Surrogate-model predictions

We ran estimated r2SCAN+rVV10 on orthorhombic PtO<sub>2</sub>(110) with a hexagonal PtSn(10-11) overlayer (remark: this method failed a lab check: work of separation) and found that its work of separation is 2.61 J/m².
When cubic Au(111) with a cubic NiSi<sub>2</sub>(111) overlayer is calculated with estimated r2SCAN+rVV10, the work of separation is 2.32 J/m².
We ran estimated r2SCAN+rVV10 on Fm-3m Rh(100) on P4/mmm FeNi(001) and found that its work of separation is 5.57 J/m².
We ran estimated r2SCAN+rVV10 on tetragonal In(101) with a hexagonal PtSn(10-10) overlayer and found that its work of separation is 1.45 J/m².
We ran estimated r2SCAN+rVV10 on orthorhombic Ag<sub>2</sub>SeO<sub>4</sub>(001) with an orthorhombic RuP<sub>2</sub>(001) overlayer and found that its work of separation is 1.73 J/m².
We ran estimated r2SCAN+rVV10 on cubic CeO<sub>2</sub>(110) with a tetragonal W<sub>2</sub>B(001) overlayer (remark: this method failed a lab check: work of separation) and found that its work of separation is 2.73 J/m².
When P21/c MoO2(100) on R-3m Al4C3(0001) is calculated with estimated r2SCAN+rVV10 (remark: this method failed a lab check: work of separation), the work of separation is 1.54 J/m².
When Pm-3m LaZn(110) on R-3m Ge4As2Te7(0001) is calculated with estimated r2SCAN+rVV10 (remark: this method failed a lab check: work of separation), the work of separation is 1.46 J/m².
When rhombohedral Pd<sub>20</sub>Te<sub>7</sub>(11-20) with a cubic SmRh(110) overlayer is calculated with estimated r2SCAN+rVV10, the work of separation is 2.65 J/m².
We ran estimated r2SCAN+rVV10 on orthorhombic DyCl<sub>3</sub>(010) with a tetragonal FeNi(101) overlayer (remark: this method failed a lab check: work of separation) and found that its work of separation is 0.88 J/m².
We ran estimated r2SCAN+rVV10 on tetragonal W<sub>2</sub>B(101) with a cubic MgPd(100) overlayer and found that its work of separation is 3.91 J/m².
We ran estimated r2SCAN+rVV10 on tetragonal NbRu(111) with a hexagonal NiSb(0001) overlayer and found that its work of separation is 4.08 J/m².
We ran estimated r2SCAN+rVV10 on Ba(110) on ZrO<sub>2</sub>(001) (baddeleyite type) (remark: this method failed a lab check: a work of adhesion's change between two substrates) and found that its work of separation is 1.24 J/m².
We ran estimated r2SCAN+rVV10 on GaSe(0001) [P-6m2] with an orthorhombic TlAgTe(001) overlayer and found that its work of separation is 0.21 J/m².
When cubic CoAl(111) with a hexagonal Mg(10-10) overlayer is calculated with estimated r2SCAN+rVV10, the work of separation is 2.91 J/m².
When rhombohedral KTbS<sub>2</sub>(0001) with a rhombohedral TlBiS<sub>2</sub>(0001) overlayer is calculated with estimated r2SCAN+rVV10, the work of separation is 0.79 J/m².
When cubic RuAl(110) with a trigonal Sb<sub>2</sub>Te(0001) overlayer is calculated with estimated r2SCAN+rVV10, the work of separation is 1.77 J/m².
We ran estimated r2SCAN+rVV10 on tetragonal Cr<sub>5</sub>B<sub>3</sub>(001) with a tetragonal TaP(001) overlayer and found that its work of separation is 5.49 J/m².
When cubic Pd(111) with a rhombohedral B<sub>13</sub>C<sub>2</sub>(01-12) overlayer is calculated with estimated r2SCAN+rVV10, the work of separation is 4.24 J/m².
When P63/mmc Tl(0001) on P63/mmc Co(10-10) is calculated with estimated r2SCAN+rVV10, the work of separation is 2.09 J/m².
When monoclinic XeF<sub>4</sub>(10-2) with a hexagonal NbAu<sub>2</sub>(11-20) overlayer is calculated with estimated r2SCAN+rVV10 (remark: this method failed a lab check: work of separation), the work of separation is 3.94 J/m².
When tetragonal MgF<sub>2</sub>(110) with an orthorhombic YCrO<sub>3</sub>(001) overlayer is calculated with estimated r2SCAN+rVV10, the work of separation is 0.83 J/m².
We ran estimated r2SCAN+rVV10 on cubic Nb(100) with a cubic PdSb<sub>2</sub>(100) overlayer and found that its work of separation is 2.91 J/m².
When monoclinic Ni<sub>3</sub>Sn<sub>4</sub>(001) with an orthorhombic TaNi<sub>3</sub>(010) overlayer is calculated with estimated r2SCAN+rVV10, the work of separation is 3.34 J/m².
When orthorhombic Cu<sub>2</sub>HgSiSe<sub>4</sub>(010) with a cubic Cu(100) overlayer is calculated with estimated r2SCAN+rVV10 (remark: this method failed a lab check: work of separation), the work of separation is 1.31 J/m².
When cubic Ir<sub>3</sub>Ge<sub>7</sub>(100) with a rhombohedral Ni<sub>3</sub>S<sub>2</sub>(10-11) overlayer is calculated with estimated r2SCAN+rVV10, the work of separation is 1.55 J/m².
When trigonal CaZn<sub>2</sub>As<sub>2</sub>(0001) with a hexagonal TaSi<sub>2</sub>(0001) overlayer is calculated with estimated r2SCAN+rVV10 (remark: this method failed a lab check: work of separation), the work of separation is 1.63 J/m².
When hexagonal Nb<sub>2</sub>GaC(0001) with an orthorhombic ScSi(111) overlayer is calculated with estimated r2SCAN+rVV10, the work of separation is 3.76 J/m².
When cubic CoAl(100) with a tetragonal V<sub>3</sub>B<sub>2</sub>(201) overlayer is calculated with estimated r2SCAN+rVV10, the work of separation is 5.76 J/m².
When cubic Mg<sub>2</sub>Sn(111) with an orthorhombic Ga(111) overlayer is calculated with estimated r2SCAN+rVV10 (remark: this method failed a lab check: work of separation), the work of separation is 1.13 J/m².
We ran estimated r2SCAN+rVV10 on rhombohedral Tl<sub>2</sub>O(0001) with an orthorhombic LaYO<sub>3</sub>(001) overlayer and found that its work of separation is 0.55 J/m².
We ran estimated r2SCAN+rVV10 on tetragonal Ti<sub>5</sub>Te<sub>4</sub>(110) with a rhombohedral Sb(01-15) overlayer and found that its work of separation is 0.47 J/m².